Estimates, from a fitted model

Table. ML-estimated band gap [eV].
Li4.31Mn0.69TeO6, 3.05
Cs0.64Rb0.36GaS2, 3.72
KLuS1.25Se0.75, 3.55
Si0.9Ge0.1O2, 7.74
Zn0.84Cd0.16Se, 2.43
Ca4Sn3GeO9, 3.02
Cu1.8Ag0.2ZnSnSe4, 1.00
C16H8I2Br2O2 (P2_1/c, No. 14), 2.41
Nb6Cd3Si6N20, 2.52
SnTe0.01O0.99, 1.03
Tl2Cd3Se3.4S0.6, 1.65
Ge0.8Sn0.2S, 1.45
KGdZnTe3, 1.98
K2Au(BrO3)5, 2.93
Cs0.9Ce0.1Zn4In5Te12, 1.55
Au2MgMnO6 (P21/c), 1.59
TlPS2 (P21/c), 2.42
Sr4Ga6Ge5O11, 2.03
TiSO, 1.18
VFe0.4Al0.6Te2O8, 2.29
GaSBiCl4, 2.90
TiO0.4S1.6, 0.77
K3As0.95P0.05, 0.91
SbSe2, 1.16
Dy3GaZnS7, 2.79
Cs0.7Rb0.3SnI3, 1.36
Ga4Sb2O9, 3.30
Cu1.62S0.3O0.78N0.3, 1.63
BiCsSe6Sn2, 1.29
WO8Mo0.2P1.8, 2.27
SrZn5P4 (P-3m1, No. 164), 1.27
BaV2Se0.8Si0.2O8, 2.40